# Machine-learning estimates for materials that may not exist

According to ML-r2SCAN, the (331) surface of BaCaMgAl (F-43m) has an electron work function of 2.6 eV. According to ML-r2SCAN+rVV10, P63/mmc C(0001) on P63mc CdSe(10-10) (remark: this method failed a lab check) has a work of separation of 0.2 J m-2.